# Properties predicted by machine learning for known or invented materials

formula & symmetry & functional & Abbe number \\
\hline
RbYbI$_3$ & Pnma & ML-r²SCAN shifted to the HSE06 gap + SOC & 16.0 \\
Rb$_4$CuISb$_2$ & P2/m & ML-r²SCAN+rVV10 shifted to the HSE06 gap & 5.29 \\
CoMoF$_5$ & P$\bar{1}$ & ML-r²SCAN+U shifted to the HSE06 gap & 44.5 \\
Li3Tl3SnCl8 & P1 & ML-r²SCAN+rVV10 shifted to the HSE06 gap & 18.2 \\
C$_6$H$_{22}$N$_4$S$_{16}$P$_4$Zn$_4$ & P$\bar{1}$ & ML-r²SCAN+rVV10 shifted to the HSE06 gap & 23.7 \\
CsTaP2O7 & P21/c, #14 & ML-r²SCAN+U shifted to the HSE06 gap & 25.8 \\
Ca$_2$GaSbO$_6$ & P2$_1$/c & ML-r²SCAN shifted to the HSE06 gap & 39.2 \\
Y$_8$Sc$_7$SbO$_{24}$ & P$\bar{1}$ & ML-r²SCAN shifted to the HSE06 gap & 28.8 \\
ZnCoSn(PO$_4$)$_3$ & R3c & ML-r²SCAN+U shifted to the HSE06 gap & 10.1 \\
CsCeTe2 & R-3m & ML-r²SCAN+rVV10 shifted to the HSE06 gap & 13.7 \\
Sr2MnWO6 & P21/c, #14 & ML-r²SCAN+U shifted to the HSE06 gap & 17.3 \\
AlNbO$_3$ & R$\bar{3}$ & ML-r²SCAN shifted to the HSE06 gap & 6.8 \\
KLiCdSe$_2$ & I$\bar{4}$m2 & ML-r²SCAN shifted to the HSE06 gap & 10.2 \\
SrZnFe$_6$O$_{11}$ & R$\bar{3}$m & ML-r²SCAN+U shifted to the HSE06 gap & 14.5 \\
Ba7Ti14CrO36 & P42/nmc & ML-r²SCAN shifted to the HSE06 gap & 18.1 \\
C$_7$H$_{10}$BrNO$_4$Se & Pbca & ML-r²SCAN+rVV10 shifted to the HSE06 gap & 26.1 \\
Ba$_2$CuPuO$_6$ & I4/m & ML-r²SCAN+U shifted to the HSE06 gap & 12.0 \\
Ra$_3$La$_2$V$_6$Zn$_3$CO$_{26}$ & P4/nmm & ML-r²SCAN shifted to the HSE06 gap & 30.9 \\
CaI2 & Pbca & ML-r²SCAN+rVV10 shifted to the HSE06 gap & 24.1 \\
K$_2$ZnPt$_2$O$_6$ & P2/c & ML-r²SCAN shifted to the HSE06 gap & 19.2 \\
C$_{15}$H$_{12}$N$_2$O & Cc & ML-r²SCAN+rVV10 shifted to the HSE06 gap & 13.9 \\
Ba$_2$Na$_4$V$_4$SnPtO$_{16}$ & P$\bar{3}$m1 & ML-r²SCAN+U shifted to the HSE06 gap & 13.8 \\
Y$_3$In$_5$O$_{12}$ & Ia$\bar{3}$d & ML-r²SCAN shifted to the HSE06 gap + SOC & 25.1 \\
zirconium molybdate phosphate & Pbcn & ML-r²SCAN shifted to the HSE06 gap & 32.9 \\